formula, space group, case, functional, remark, result
Cs₃LiS₂Cl₂O₇ (101̄) surface, P2₁/c, -, ML-r2SCAN, -, ionization potential 6.07 eV
Bi₂ZnZrO₆, P3̄m1, -, ML-r2SCAN+rVV10, -, predicted band gap 2.28 eV
Dy₂NiReO₆, P2₁/c, -, ML-r2SCAN+U, -, hole mass 3.9 m_e
BaIrAgIn₂ (001) surface, P4/mmm, -, ML-r2SCAN, -, work function 3.07 eV
Ti3PoMn2, P4/mmm, -, ML-r2SCAN, -, bulk modulus 78 GPa
CaAu₅/InGaAs₂(001) Schottky junction, -, -, ML-r2SCAN with HSE06 band edges, this method failed a lab check, electron barrier -0.22 eV
Sc₅HfSe₄, Immm, -, ML-PBEsol, -, shear modulus 43.7 GPa
MoP2S6, R3, at 300 K, ML-r2SCAN+rVV10, -, isotopically pure lattice thermal conductivity 7.6 W/(m K)
ErSi/ZnTe(001) Schottky junction, -, -, ML-r2SCAN with HSE06 band edges, this method failed a lab check; 4f levels left out, electron barrier 0.94 eV
PbMgI₄, C2/m, -, ML-r2SCAN+rVV10, -, hole mass 0.86 m_e
FeAl3O6, Cm, interstitial H, "an ML model of the study of a defect (r2SCAN, against HSE06's band edges, with one trapped carrier's self-interaction removed)", further charges may be stable, "defect's formation energy in mid-gap, under the growth that favours it 0.41 eV"
Na₂Ba₃O₅, Pnna, -, ML-r2SCAN+U, -, predicted band gap 2.68 eV
CuAu(101) on Mo₂C(111), -, -, ML-r2SCAN+rVV10, this method failed a lab check, work of separation 2.90 J/m²
CsAg₅Te₃, P4₂/mnm, substitutional Cl impurity at the Te site, ML-DD-RSH-CAM, further charges may be stable, transition level above valence band (+1/0) 0.63 eV
Ag alloyed with Zr (T = 400 K), -, -, ML-r2SCAN, -, free energy of segregation to grain boundaries -0.19 eV
MoBe (111) surface, Pm3̄m, -, ML-r2SCAN, -, work function 4.46 eV
LuN(100) on RbSmO₂(101̄1), -, -, ML-r2SCAN+rVV10 with HSE06 band edges, 4f levels left out, valence offset (film less substrate) 2.96 eV
non-crystalline Si₀.₇₃Al₀.₁₈Ti₀.₀₉O₁.₄₃₇N₀.₃₁₅, -, -, an ML model of a learned potential, -, density 2.52 g/cm³
ZnInTe₃As₃Se, R3m, interstitial H atom, ML-HSE06, further charges may be stable, transition level above valence band (+1/0) 0.52 eV
MgBe₇O₈, F4̄3m, -, ML-HSE06, -, predicted band gap 7.82 eV
amorphous Al58N30Mg12 oxide, -, -, ML-r2SCAN, a learned potential made the glass, static dielectric constant 8.5
NaBiW₂O₈, I4̄, -, ML-r2SCAN, -, hole mass 1.76 m_e
non-crystalline Ge₄₂As₁₉In₃₉, -, -, ML-r2SCAN+rVV10, a learned potential made the glass, Young's modulus 56 GPa
FeNi₃(111) on GeF₂(101), -, -, ML-r2SCAN+rVV10 with HSE06 band edges, this method failed a lab check, electron barrier 2.52 eV
LaPd, Pm3̄m, -, ML-r2SCAN, -, predicted band gap 0.00 eV
Sr2TeS, R-3m, (10-14) surface, ML-r2SCAN+rVV10, -, surface energy 0.44 J/m2
Tm₂O₂S(0001) on tetragonal GeO₂(110), -, -, ML-r2SCAN+rVV10 with HSE06 band edges, 4f levels left out, valence offset (film less substrate) 2.16 eV
Sc₄CdZn₃, P4/mmm, -, ML-r2SCAN, -, shear modulus 46.1 GPa
BaMg₃Ge₂, C2/m, -, ML-r2SCAN, -, bulk modulus 43.9 GPa
LiPb(101̄1)/TiGe₂(111) junction, -, -, ML-r2SCAN+rVV10, this method failed a lab check, work of separation 1.32 J/m²
Nb2Al6NiRu3Rh4, P4/mmm, (001) surface, ML-r2SCAN, -, work function 4.42 eV
Ca₃O(OH)₄ (001) surface, Pnma, -, ML-r2SCAN+U, -, surface energy 0.46 J/m2